Estimates from a network trained on simulations for materials that may not exist (not first-principles results).

formula & theory & remark & VBO (film relative to the substrate) [eV] \\
\hline
P2/c InTaO4(11-1) on I41/a SrWO4(001), fit 2 & ML-r2SCAN+rVV10 with HSE06 band edges & - & 0.5 \\
TeO2(110) covered by BP(110) & ML-r2SCAN+rVV10 with HSE06 band edges & - & 1.4 \\
I-43m Li3NbO4(100) on P63/mmc Sc2O2S(0001) & ML-r2SCAN+rVV10 with HSE06 band edges & - & -2.0 \\
TiO2(100) [P42/mnm] covered by CrN(100) & ML-r2SCAN+rVV10 with HSE06 band edges & - & 2.0 \\
hexagonal GaN(10-10) covered by WS2(0001) & ML-r2SCAN+rVV10 with HSE06 band edges & - & 0.9 \\
Zr3GeO8(001) covered by hexagonal CdSe(11-20) & ML-r2SCAN+rVV10 with HSE06 band edges & - & 2.5 \\
F-43m GaSb(110) on P-6m2 GaSe(0001) & ML-r2SCAN+rVV10 with HSE06 band edges & - & 0.9 \\
SiC2N4(110) covered by Bi2Al4O9(100), coincidence cell 2 & ML-r2SCAN+rVV10 with HSE06 band edges & - & 1.2 \\
6H SiC(0001)B covered by Ta3N5(001) & ML-r2SCAN+rVV10 with HSE06 band edges & - & -0.7 \\
cubic C(111) covered by InF3(01-12) & ML-r2SCAN+rVV10 with HSE06 band edges & - & -3.0 \\
RuSi(110) covered by ZnSe(100) & ML-r2SCAN+rVV10 with HSE06 band edges & - & -0.9 \\
LaN(100) covered by MgGeP2(001), coincidence cell 2 & ML-r2SCAN+rVV10 with HSE06 band edges & - & 0.1 \\
Pmn21 Cu3PSe4(110) on Fm-3m PbS(111) & ML-r2SCAN+rVV10 with HSE06 band edges & - & -0.7 \\
R-3m YOF(0001) on Fm-3m PbS(100) & ML-r2SCAN+rVV10 with HSE06 band edges & - & -3.0 \\
InP(110) covered by hexagonal GaN(11-20) & ML-r2SCAN+rVV10 with HSE06 band edges & - & -1.1 \\
MoSe2(0001) covered by SrZn2P2(0001) & ML-r2SCAN+rVV10 with HSE06 band edges & - & 0.6 \\
Ag5SbS4(010) covered by PbS(100) & ML-r2SCAN+rVV10 with HSE06 band edges & - & 1.2 \\
WSe2(0001) covered by TlBr(110) & ML-r2SCAN+rVV10 with HSE06 band edges & - & -0.7 \\
monoclinic BiVO4(11-1) covered by MgI2(01-11) & ML-r2SCAN+rVV10 with HSE06 band edges & - & 1.1 \\
HgCdTe2(100) [zincblende (110)] covered by LiH(100) & ML-r2SCAN+rVV10 with HSE06 band edges & - & -0.8 \\
ZnIn2Te4(100) covered by Si2N2O(010) & ML-r2SCAN+rVV10 with HSE06 band edges & - & -1.7 \\
rhombohedral MoS2(0001) covered by Gd2Ti2O7(110) & ML-r2SCAN+rVV10 with HSE06 band edges & 4f levels left out & -1.4 \\
Sr2In2O5(100) covered by SrO(100) & ML-r2SCAN+rVV10 with HSE06 band edges & - & -1.1 \\
I41/amd TiO2(112) on Cmc21 Rb2S3(110) & ML-r2SCAN+rVV10 with HSE06 band edges & - & -3.0 \\
Cs2O(0001) covered by Bi2Te3(0001) & ML-r2SCAN+rVV10 with HSE06 band edges & - & -0.5 \\
Al4SiC4(10-10) covered by Cs2O(10-14) & ML-r2SCAN+rVV10 with HSE06 band edges & - & -0.6 \\
PbBrF(001) covered by hexagonal BN(0001) & ML-r2SCAN+rVV10 with HSE06 band edges & - & 1.0 \\
Pnma SrIn2O4(100) on C2/m As2Te3(001) & ML-r2SCAN+rVV10 with HSE06 band edges & - & -2.5 \\
Sc6O(0001) [R-3m] covered by CaBr2(100) & ML-r2SCAN+rVV10 with HSE06 band edges & - & -3.1 \\
CuAlS2(110) covered by cubic ZrO2(110) & ML-r2SCAN+rVV10 with HSE06 band edges & - & -2.8 \\
Cu2CdGeSe4(001) covered by LiZnN(110) & ML-r2SCAN+rVV10 with HSE06 band edges & - & 0.1 \\
CaZnF4(001) covered by SrCO3(101) & ML-r2SCAN+rVV10 with HSE06 band edges & - & 2.7 \\